Estimates, from a fitted model

For each compound: ML-estimated band-gap energy [electron volts]; ML-estimated formation enthalpy [eV/atom]
Ge4Ni2O13Yb2: 3.49 -2.33
C0.99N0.01: 4.60 -0.02
O7Os2Pb2: 0.18 -1.22
CsGeS4Tb: 3.22 -1.50
Mn0.31TePb0.69: 0.50 -0.37
Ce2NiO6V: 0.87 -3.00
Mg0.95Be0.05AgSb: 0.47 -0.26
Pb0.6Fe0.4Se: 0.49 -0.44
BeSiP1.8As0.2: 1.92 -0.47
Ta3Zn2RhO11: 2.85 -2.48
CuK2La3Se6: 2.15 -1.85
CrFe0.05Pb0.95O4 [P21/c, No. 14]: 1.88 -1.60
FeGa2.71Al0.29: 0.39 -0.21
NaO5Sb2: 3.31 -1.72
AgAlHfSiTe6: 0.92 -0.52
Cs3In7S6Te6: 2.11 -0.79
Se11Tl4V2: 1.06 -0.41
HfS0.88Se1.12: 1.49 -1.61
C3CaNa3O7: 4.75 -2.00
NiSi0.97Ge0.03O3: 4.62 -2.36
Rb2SnBr5.85I0.15: 2.70 -1.43
As2Na5RbS8: 2.94 -0.95
Zn0.69Hg0.31Se: 1.30 -0.64
N4Ti3: 0.89 -1.55